Machine-learning estimates, not calculations

| compound | space group | case | theory | result |
|---|---|---|---|---|
| wurtzite gallium(III) nitride | #186 | defect pair of silver replacing gallium and oxygen replacing nitrogen (AgGa–ON) | ML-estimated HSE06 hybrid DFT | binding energy (positive if they attract) (Ag_Ga(-2) + O_N(+1) → Ag_Ga–O_N(-1)) 1.64 eV |
| 4H-silicon carbide | - | defect pair of fluorine replacing carbon and iron replacing carbon (FC–FeC) | ML-estimated HSE06 hybrid DFT | binding energy (positive if they attract) (F_C(0) + Fe_C(-1) → F_C–Fe_C(-1)) 2.1 eV |
| zinc-blende SiGe | - | defect pair of calcium replacing germanium and carbon at an interstitial site (Ca_Ge–C_i), ordered alloy | ML-HSE06 hybrid DFT | binding energy (positive if they attract) (between neutral defects) 1.42 eV |
| rutile TiO2 | P42/mnm | P on O's site next to interstitial Cl | estimated HSE06 hybrid DFT | binding energy (positive if they attract) (P_O(+5) + Cl_i(+1) → P_O–Cl_i(+6)) 0.36 eV |
| beta-Ga2O3 | C2/m | Ga on O's site next to Re on Ga's site | ML-predicted HSE06 hybrid DFT | binding energy (positive if they attract) (Ga_O(+1) + Re_Ga(+1) → Ga_O–Re_Ga(+2)) 1.07 eV |
| wurtzite aluminum nitride | - | defect pair of magnesium replacing aluminum and manganese at an interstitial site (Mg_Al–Mn_i) | ML-HSE06 hybrid DFT | binding energy (positive if they attract) (Mg_Al(-1) + Mn_i(+1) → Mg_Al–Mn_i(0)) 0.93 eV |
| monoclinic zirconium oxide | - | defect pair of cadmium replacing zirconium and gallium replacing zirconium (CdZr–GaZr) | ML-predicted HSE06 hybrid DFT | binding energy (positive if they attract) (Fermi level at the conduction band's bottom) -0.11 eV |
| diamond cubic silicon | #227 | defect pair of germanium on a lattice site and nickel at an interstitial site (Ge_Si–Ni_i) | surrogate HSE06 hybrid DFT | binding energy (positive if they attract) (between neutral defects) -0.07 eV |